Rough figures, taken from calculations and perturbed at random

When Ga substituting for Mg and the Li-on-Mg substitution side by side in rock-salt MgO is calculated with approximate HSE06, the binding energy (positive if they attract) (Ga_Mg(+1) + Li_Mg(0) → Ga_Mg–Li_Mg(+1)) is -0.48 eV.